A fitted model's guesses for known or invented materials (not calculations).

ML-r²SCAN+rVV10 run on Zn2TeS (space group Cm), neutral Te vacancy, Te-rich finished: formation energy E_f = 3.08 eV
ML-DFT-r2SCAN run on Ba4YCuW2O12 (space group #166), neutral v(Ba), Ba-rich conditions finished: formation energy E_f = 4.69 eV
ML-HSE06+D3 run on Bi4GeS7 (space group P-3m1), neutral S vacancy, S-rich finished: formation energy E_f = 1.62 eV
ML-DFT-r2SCAN run on SrCuInF7 (space group C2/c), neutral Sr vacancy, Sr-rich finished: formation energy E_f = 12.54 eV
ML-DFT-r2SCAN run on Ca9Sb3O2 (space group #164), neutral v(Ca), Ca-rich conditions finished: formation energy E_f = 0.04 eV
ML-DFT-r2SCAN run on Mg2Ir2O7 (space group #227), neutral v(O), O-rich conditions finished: formation energy E_f = 1.34 eV
ML-r²SCAN+rVV10 run on RbBaSr6Al3Ge3P4 (space group #160), neutral v(Sr), Sr-rich conditions finished: formation energy E_f = 3.28 eV
ML-DFT-r2SCAN run on Sr2ScRhCl6 (space group #14), neutral v(Cl), Cl-rich conditions finished: formation energy E_f = 3.82 eV
ML-DFT-HSE06 run on CsLaHgS3 (space group Cmcm), neutral S vacancy, S-rich finished: formation energy E_f = 1.73 eV
ML-HSE06+D3 run on GeSe (space group #62), neutral v(Se), Se-rich conditions finished: formation energy E_f = 2.41 eV
ML-DFT-r2SCAN run on LuTaO4 (space group #52), neutral v(O), O-rich conditions finished: formation energy E_f = 6.48 eV
ML-DFT-r2SCAN run on Sr11In3Bi4 (space group #225), neutral v(In), In-rich conditions finished: formation energy E_f = 1.21 eV
ML-r²SCAN+rVV10 run on K3Ta2Bi3Se9O6 (space group P21/m), neutral O vacancy, O-rich finished: formation energy E_f = 4.64 eV
ML-DFT-r2SCAN run on CoPt3Si2 (space group #123), neutral v(Co), Co-rich conditions finished: formation energy E_f = 0.36 eV
ML-DFT-r2SCAN run on Bi3NbO7 (space group #2), neutral v(O), O-rich conditions finished: formation energy E_f = 3.43 eV
ML-DFT-r2SCAN run on Sb4Se5S (space group I-4), neutral Sb vacancy, Sb-rich finished: formation energy E_f = 1.77 eV
ML-DFT-r2SCAN run on Sc2Mg2Ru (space group #139), neutral v(Ru), Ru-rich conditions finished: formation energy E_f = 2.11 eV
ML-DFT-r2SCAN run on Sr3As6O6N8 (space group P-3), neutral Sr vacancy, Sr-rich finished: formation energy E_f = 9.15 eV
ML-DFT-r2SCAN run on TiCoRhSb (space group #12), neutral v(Co), Co-rich conditions finished: formation energy E_f = 0.00 eV
ML-DFT-r2SCAN run on TaV2Ni3Sb18 (space group C2/m), neutral Ta vacancy, Ta-rich finished: formation energy E_f = 1.62 eV
ML-DFT-r2SCAN run on Rb5GdMo4O16 (space group #10), neutral v(O), O-rich conditions finished: formation energy E_f = 4.72 eV
ML-r²SCAN+rVV10 run on HReO4 (space group I41/a), neutral O vacancy, O-rich finished: formation energy E_f = 3.45 eV
ML-DFT-r2SCAN run on Nb5Cu4Sn4 (space group I4/m), neutral Sn vacancy, Sn-rich finished: formation energy E_f = 2.76 eV
ML-r²SCAN+U run on Sr2CoSc6O12 (space group R-3), neutral Sc vacancy, Sc-rich finished: formation energy E_f = 10.98 eV
ML-DFT-r2SCAN run on ordered Ge0.75Si0.25O2 (space group #12), neutral v(Si), Si-rich conditions finished: formation energy E_f = 14.62 eV
ML-DFT-r2SCAN run on Sc2ZrC2 (space group #71), neutral v(Zr), Zr-rich conditions finished: formation energy E_f = 5.00 eV
ML-DFT-r2SCAN run on SnTaSe2 (space group #194), neutral v(Se), Se-rich conditions finished: formation energy E_f = 3.35 eV
ML-DFT-r2SCAN run on KTlGeBi5 (space group I4/mcm), neutral Bi vacancy, Bi-rich finished: formation energy E_f = 0.26 eV
ML-DFT-r2SCAN run on Be2NbN3 (space group C2/c), neutral Nb vacancy, Nb-rich finished: formation energy E_f = 8.69 eV
ML-DFT-HSE06 run on TlBa2VO6 (space group #225), neutral Va(O), O-rich conditions finished: formation energy E_f = 1.24 eV
ML-DFT-r2SCAN run on CuAg3W2S8 (space group I-43m), neutral Cu vacancy, Cu-rich finished: formation energy E_f = 1.51 eV
ML-DFT-r2SCAN run on Sr3In3Ga10Ge3C8 (space group #5), neutral v(Sr), Sr-rich conditions finished: formation energy E_f = 3.40 eV